Machine-learning estimates, not calculations

alpha-Al₂O₃ (space group R-3c), complex formed by interstitial H and Al-site Sn by ML-estimated HSE06 (remark: shallow levels aren't counted) -> transition level below conduction band (-1/-2) 1.51 eV
monoclinic HfO2 (space group P21/c), Fe on Hf's site next to interstitial C by surrogate HSE06 (remark: shallow levels aren't counted) -> transition level below conduction band (+3/+2) 4.23 eV
hexagonal GaN, complex formed by a N interstitial and interstitial F by surrogate HSE06 (remark: shallow levels aren't counted) -> transition level below conduction band (-1/-2) 0.17 eV